Machine-learning estimates for real and hypothetical materials (not first-principles results)

compound  symmetry  case  functional  remark  result
Lu5LaN6  C2/m  -  ML-G0W0 with spin-orbit coupling  -  predicted bandgap 0.84 eV
cubic Li2Te (110)/tetragonal SnO2 (110) interface  -  -  ML-r²SCAN+rVV10 with HSE06 band edges  -  VBO (Li2Te − SnO2) 2.65 eV
(131) MgRhPt3 surface  Cmcm  -  ML-r2SCAN  -  work function Φ 4.92 eV
Pd(CoF4)F  P4/n  -  ML-r2SCAN  without LO-TO splitting  highest Γ-point phonon frequency 573 cm^-1
(11-2) TiSeS5 surface  C2/c  -  ML-r²SCAN+rVV10  -  ionization potential (IP) 5.66 eV
(010) CaAg2SiO4 surface  I222  from the bulk band edges  ML-HSE06  -  ionization potential (IP) 6.08 eV
(B,Sc)Ox-inserted amorphous SiO2/HfO2 at a cation dose of 3.6×10¹⁴ cm⁻² (50% B, 50% Sc)  -  -  ML-r2SCAN  a learned potential made the glass; this method failed a lab check; the HfO2 is largely crystalline  ΔVt -0.173 V
amorphous zirconium magnesium hafnium oxide (Zr0.79Mg0.16Hf0.05O1.84)  -  -  ML-r²SCAN+rVV10  a learned potential made the glass  formation energy -3.59 eV/atom
La9Mn5In3Fe2S27  P63  -  ML-r2SCAN  -  modulus of elasticity in shear 26.1 GPa
In  P63/mmc  P as a dilute alloying solute  ML-r2SCAN  -  dissolution energy from the elemental solute 0.79 eV
Y2Cu3Ir5  Cmc21  -  ML-r2SCAN  -  electrical resistivity at 300 K 79 micro-ohm cm
TeRh4In  F-43m  -  ML-r2SCAN  -  ωp 3.96 eV
rhombohedral Bi (0001)/zinc-blende BN (110) contact  -  -  ML-r²SCAN+rVV10 with HSE06 band edges  this method failed a lab check  n-type barrier height 1.96 eV
(100) La2AlZnGa2Ge2Pd2 surface  I-4m2  -  ML-PBEsol  -  specific surface energy 1.07 J/m2
SrNd2(SO3)4  Pcca  Sr-on-Nd antisite defect  ML-HSE06  further charges may be stable; 4f levels left out  (0/-) charge transition level above the VBM 0.64 eV
CoSO4  Pnma  (011) surface, from the bulk band edges  ML-r²SCAN+U  -  ionization potential (IP) 8.37 eV